Values estimated by a neural network for possibly hypothetical materials (not calculations).

When Fe$_{2}$CoIr$_{9}$(101) surface (P4/mmm, tetragonal) is calculated with ML-r2SCAN meta-GGA, the work function Φ is 4.8 eV.

When VCo$_{2}$Pt(110) surface (P4/mmm, tetragonal) is calculated with ML-r2SCAN meta-GGA, the work function Φ is 4.4 eV.

We ran ML-r2SCAN meta-GGA on Ba$_{3}$NiSb$_{3}$(10-10) surface (P3m1, trigonal) and found that its work function Φ is 2.8 eV.

We ran ML-r2SCAN meta-GGA on Al$_{3}$GeN$_{4}$(111) surface (Pm-3m, cubic) and found that its work function Φ is 4.3 eV.

We ran ML-r2SCAN meta-GGA on SrGa$_{4}$(100) surface (I4/mmm, tetragonal) and found that its work function Φ is 3.7 eV.

We ran ML-r2SCAN meta-GGA on HoAlCo$_{2}$SnMo(110) surface (P4mm, tetragonal) and found that its work function Φ is 4.0 eV.

We ran ML-r2SCAN+rVV10 on Ni$_{5}$PdS$_{4}$(10-1) surface (C2, monoclinic) and found that its work function Φ is 5.2 eV.

We ran ML-r2SCAN meta-GGA on MgGa(100) surface (I4$_{1}$/a, tetragonal) and found that its work function Φ is 3.8 eV.

When Mn$_{2}$Tc$_{2}$Ge(100) surface (C2/m, monoclinic) is calculated with ML-r2SCAN meta-GGA, the work function Φ is 4.3 eV.

We ran ML-r2SCAN meta-GGA on Ta$_{6}$Nb$_{5}$Au(110) surface (Immm, orthorhombic) and found that its work function Φ is 4.1 eV.

We ran ML-r2SCAN meta-GGA on Mg$_{2}$PdZn(101) surface (Cmcm, orthorhombic) and found that its work function Φ is 3.9 eV.

When Gd$_{3}$ScO(221) surface (Pm-3m, cubic) is calculated with ML-r2SCAN+rVV10, the work function Φ is 3.3 eV.

When YZnCu$_{4}$(221) surface (Cmmm, orthorhombic) is calculated with ML-r2SCAN meta-GGA, the work function Φ is 3.9 eV.

We ran ML-r2SCAN meta-GGA on D019 MoIr$_{3}$(10-13) surface and found that its work function Φ is 5.0 eV.

We ran ML-r2SCAN meta-GGA on CaAuIn(010) surface (Pnma, orthorhombic) and found that its work function Φ is 3.6 eV.

We ran ML-r2SCAN meta-GGA on LaSi$_{2}$N$_{3}$(0001) surface (P-3m1, trigonal) and found that its work function Φ is 2.5 eV.

We ran ML-r2SCAN meta-GGA on Ca$_{2}$Cu$_{3}$AuAl$_{4}$(101) surface (P-4m2, tetragonal) and found that its work function Φ is 3.2 eV.

When Ba$_{2}$AuAl(10-11) surface (R3m, rhombohedral) is calculated with ML-r2SCAN meta-GGA, the work function Φ is 2.4 eV.

When the (11-23) surface of Zr2WRe3 (R-3m) is calculated with ML-r2SCAN meta-GGA, the work function Φ is 4.1 eV.

We ran ML-DFT (PBEsol) on Ti$_{2}$TaSb(001) surface (P4/mmm, tetragonal) and found that its work function Φ is 4.8 eV.

We ran ML-r2SCAN+rVV10 on AcPaAs$_{2}$(10-14) surface (R-3m, rhombohedral) and found that its work function Φ is 2.9 eV.

We ran ML-r2SCAN meta-GGA on NiCuZn$_{2}$(102) surface (I4/mmm, tetragonal) and found that its work function Φ is 4.5 eV.

When Hf$_{6}$ON(0001) surface (R-3, rhombohedral) is calculated with ML-r2SCAN meta-GGA, the work function Φ is 4.3 eV.

We ran ML-r2SCAN meta-GGA on BaPd$_{2}$B$_{2}$(101) surface (C2/c, monoclinic) and found that its work function Φ is 3.1 eV.